Compound & Theory & Remark & Young's modulus (Y) [GPa] \\
\hline
amorphous Ge9Mg10Se77Te4 & ML-r²SCAN+rVV10 & a learned potential made the glass & 17 \\
amorphous C8H20La31Ta41 (mass density 2.453 g cm⁻³) & ML-r²SCAN+rVV10 & a learned potential made the glass & 80 \\